ML-r²SCAN+rVV10 predicts that ZnGa2TeS3 (P1, #1) has a Poisson ratio of 0.25.

ML-DFT-r2SCAN predicts that Pt5GaBi (P4/mmm) has a Poisson ratio of 0.37.

ML-DFT-r2SCAN predicts that SrCu3Sn2 (C2/m, #12) has a Poisson ratio of 0.31.

ML-r²SCAN+U predicts that Ba3La6Ir2PtO18 (P-1, #2) has a Poisson ratio of 0.32.

ML-DFT-r2SCAN gives Ba3AuIn2 (C2/c) a Poisson ratio of 0.32.

ML-DFT-r2SCAN predicts that Sr4Mg7Pd2Rh2Au (Amm2, #38) has a Poisson ratio of 0.29.

ML-DFT-r2SCAN predicts that SrBaMg4Pt2 (Amm2) has a Poisson ratio of 0.28.

ML-DFT-r2SCAN predicts that ordered BeSiAs0.5P1.5 (C2, #5) has a Poisson ratio of 0.19.